Machine-learning estimates, not calculations

* Tl(0001) on TiSi2(001) (C54 structure): ML-predicted r2SCAN+rVV10 (remark: this method has passed no lab check, and failed one on pairs that react) interface separation energy 1.25 J/m²
* I4mm BaSrTi2O6(110) [perovskite (100)] on Fm-3m NaCl(100): ML-predicted r2SCAN+rVV10 work of separation per unit area 1.09 J/m²